Output of a DFT surrogate for real and hypothetical materials (not first-principles results)

Formula, Symmetry, Method, Result
tetragonal Sr3Se2S, "I4/mmm, No. 139", ML-r2SCAN+rVV10 shifted to the HSE06 gap, direct optical absorption onset E_onset at 10 μm⁻¹ 3.91 eV
rhombohedral Ba2BeAl, "R3m, No. 160", ML-r2SCAN+rVV10, D_calc 3.29 g/cm3
triclinic V2O(SO4)2, "P-1, No. 2", ML-r²SCAN, AU 1.93
HfSe3, Cmcm, ML-HSE, electronic polarizability αe 16.4 Å³ per formula unit
cubic Ba3Sr4Ca5, "P-43m, No. 215", ML-r²SCAN, net magnetic moment μ 0.003 μ_B/atom
triclinic Li7OsO6, "P1, No. 1", ML-r2SCAN shifted to the HSE06 gap, predicted onset–gap separation (E_onset − E_gap) 0.087 eV
MnCu3P2, C2/m, ML-r²SCAN, T_lum (film thickness 10 nm) 22.2 %